Estimates, from a fitted model

# ML-estimated bandgap [electronvolts]; ML-estimated thermal conductivity κ [W/(m K)]; ML-estimated Debye temperature [K]; ML-estimated compression modulus [GPa]
Gd0.8Eu0.2VO4: 3.5 5.7 390 120
monoclinic PtC2(SSb)2 (C2/m): 1.1 3.77 180 29
Ag3Tb2DyTe6: 1.1 0.66 180 46
KGd(WO3)2 (Pnma): 1.1 4.16 410 170
MnIrO4: 0.67 16.3 510 270
Ta2H6C2Te2Cl8O: 1.9 1.23 160 12
ordered Zn0.5Cd0.5Ge2S2N2: 2.8 4.47 360 73
Na3Sb2AsS11 (Cc): 2.2 0.94 210 19